Approximate values from a learned model for possibly hypothetical materials (not first-principles results).

With ML-r²SCAN, we obtain for Ir and Sn on each other's sites in IrSn in P63/mmc (charge: 0) an energy to exchange two nearby atoms of 3.22 eV.
With ML-r²SCAN, we obtain for Bi and Ti on each other's sites in CaBi7Ti6O24 in P1 (charge: 0) an energy to exchange two nearby atoms of 1.27 eV.
With ML-r2SCAN+U, we obtain for the Cr_Mn + Mn_Cr antisite pair in orthorhombic MnCrF<sub>5</sub> in Cmcm (charge: 0) an energy to exchange two nearby atoms of 1.47 eV.
Calculations on the Cu_Si + Si_Cu antisite pair in hexagonal GaCuSi in P-62m (charge: 0) with ML-r²SCAN yield an energy to exchange two nearby atoms of 0.40 eV.
With ML-r²SCAN, we obtain for the Ca_La + La_Ca antisite pair in monoclinic CaLa<sub>5</sub>Zn<sub>6</sub> in C2/m (charge: 0) an energy to exchange two nearby atoms of -0.09 eV.
With ML-r²SCAN, we obtain for the P_Sc + Sc_P antisite pair in hexagonal Sc<sub>2</sub>PN in P6<sub>3</sub>/mmc (charge: 0) an energy to exchange two nearby atoms of 7.62 eV.
Calculations on Zn and In on each other's sites in BaZnInF7 in C2/c (charge: 0) with ML-r²SCAN yield an energy to exchange two nearby atoms of 0.57 eV.
With ML-r2SCAN+rVV10, we obtain for the Pt_S + S_Pt antisite pair in rhombohedral PtS in R-3m (charge: 0) an energy to exchange two nearby atoms of 3.00 eV.
With ML-r²SCAN, we obtain for the Fe_Co + Co_Fe antisite pair in orthorhombic CoFe<sub>3</sub>B<sub>4</sub> in Pmm2 (charge: 0) an energy to exchange two nearby atoms of 0.03 eV.
With ML-r²SCAN, we obtain for Te and Se on each other's sites in HfTe7Se8O32 in P1 (charge: 0) an energy to exchange two nearby atoms of 0.32 eV.
Calculations on the Fe_Nb + Nb_Fe antisite pair in tetragonal FeNb<sub>2</sub>O<sub>6</sub> in P4<sub>2</sub>/mnm (charge: 0) with ML-r2SCAN+U yield an energy to exchange two nearby atoms of 0.63 eV.
With ML-r2SCAN+rVV10, we obtain for the Sc_S + S_Sc antisite pair in trigonal Sc<sub>3</sub>NbSb<sub>2</sub>S<sub>2</sub> in P-3m1 (charge: 0) an energy to exchange two nearby atoms of 5.38 eV.